Estimated by a model fitted to DFT

P63/mmc NiSb(10-11) on Fm-3m PbF2(111)
functional: ML-predicted r2SCAN+rVV10
remark: this method failed a lab check: work of separation
work of separation: 0.79 J/m²

Pm-3m YbHg(111) on Fm-3m Pd(100)
functional: ML-predicted r2SCAN+rVV10
work of separation: 3.38 J/m²

P6/mmm ThNi2(10-11) on Pm-3m HfRu(111)
functional: ML-predicted r2SCAN+rVV10
work of separation: 4.08 J/m²

tetragonal PbTiO3(100) covered by BaZrO3(110)
functional: ML-predicted r2SCAN+rVV10
work of separation: 2.02 J/m²

SnO2(110) covered by Pt2Si(112)
functional: ML-predicted r2SCAN+rVV10
remark: this method failed a lab check: work of separation
work of separation: 1.54 J/m²

InNbO4(110) covered by PdCu3(110)
functional: ML-predicted r2SCAN+rVV10
remark: this method failed a lab check: work of separation
work of separation: 1.46 J/m²

Nb(110) covered by YSi(010)
functional: ML-predicted r2SCAN+rVV10
work of separation: 2.28 J/m²

RuO2(110) covered by CuMnAs(100)
functional: ML-predicted r2SCAN+rVV10
work of separation: 2.73 J/m²

Hf5Si3(0001) covered by CuS(0001)
functional: ML-predicted r2SCAN+rVV10
work of separation: 4.19 J/m²

Cu2CdGeTe4(001) covered by AgCl(100)
functional: ML-predicted r2SCAN+rVV10
work of separation: 0.53 J/m²

P42/mnm CoF2(101) on F-43m GaN(111)B
functional: ML-predicted r2SCAN+rVV10
work of separation: 1.71 J/m²

PrOCl(001) covered by CdGeAs2(100)
functional: ML-predicted r2SCAN+rVV10
work of separation: 0.4 J/m²

CrB4(101) covered by Zr5Si3(10-10)
functional: ML-predicted r2SCAN+rVV10
work of separation: 3.78 J/m²

Immm K2PtS2(001) on I222 Ag2BaSnS4(001)
functional: ML-predicted r2SCAN+rVV10
work of separation: 0.54 J/m²

Co(0001) bonded to B-terminated TaB2(0001)
functional: ML-predicted r2SCAN+rVV10
remark: this method has passed no lab check, and failed one on pairs that react
work of separation: 4.39 J/m²

MnPS3(001) covered by Mg4Nb2O9(0001)
functional: ML-predicted r2SCAN+rVV10
work of separation: 0.39 J/m²

P63/mmc Co(10-11) on P42/mnm IrO2(101)
functional: ML-predicted r2SCAN+rVV10
work of separation: 3.44 J/m²

PbSe(110) covered by InNbO4(110)
functional: ML-predicted r2SCAN+rVV10
work of separation: 0.71 J/m²

SiC2N4(100) covered by V3Sn(100)
functional: ML-predicted r2SCAN+rVV10
remark: this method failed a lab check: work of separation
work of separation: 2.21 J/m²

InF3(10-14) covered by YIr2(110)
functional: ML-predicted r2SCAN+rVV10
remark: this method failed a lab check: work of separation
work of separation: 3.29 J/m²

P42/mnm RuO2(100) on Fm-3m BaSe(100)
functional: ML-predicted r2SCAN+rVV10
remark: this method failed a lab check: work of separation
work of separation: 0.88 J/m²

AlP(100) covered by CaTiO3(010)
functional: ML-predicted r2SCAN+rVV10
work of separation: 1.91 J/m²

Sr(111) bonded to SrMoO3(110)
functional: ML-predicted r2SCAN+rVV10
remark: this method has passed no lab check, and failed one on pairs that react
work of separation: 1.55 J/m²

Al(001) bonded to Zr-terminated ZrB2(0001)
functional: ML-predicted r2SCAN+rVV10
remark: this method has passed no lab check, and failed one on pairs that react
work of separation: 3.94 J/m²

Ge(111) covered by PtSn2(111)
functional: ML-predicted r2SCAN+rVV10
remark: this method failed a lab check: work of separation
work of separation: 1.51 J/m²

CdCl2(0001) covered by HfSe3(10-1)
functional: ML-predicted r2SCAN+rVV10
work of separation: 0.24 J/m²

Im-3m Na(111) on P212121 ZnO2H2(001)
functional: ML-predicted r2SCAN+rVV10
remark: this method failed a lab check: work of separation
work of separation: 1.04 J/m²

cubic C(100) covered by ZnTiO3(10-14)
functional: ML-predicted r2SCAN+rVV10
work of separation: 1.83 J/m²

Sn(100) bonded to Ta2Si(101)
functional: ML-predicted r2SCAN+rVV10
remark: this method has passed no lab check, and failed one on pairs that react
work of separation: 2.34 J/m²

Si(111) covered by Ni3Si(111)
functional: ML-predicted r2SCAN+rVV10
remark: this method failed a lab check: work of separation
work of separation: 3.33 J/m²

AgMg(110) bonded to CaZrO3(001)
functional: ML-predicted r2SCAN+rVV10
remark: this method failed a lab check: a work of adhesion's change between two substrates
work of separation: 1.27 J/m²

YZn(110) covered by Ti3O(0001)
functional: ML-predicted r2SCAN+rVV10
work of separation: 3.15 J/m²